| Crystal | Functional | Remark | Dens. [g cm⁻³] |
|---|---|---|---|
| amorphous Si₀.₈₈B₀.₀₇Y₀.₀₅O₀.₂N₁.₁₆ | ML-r2SCAN+rVV10 | a learned potential made the glass | 3.07 |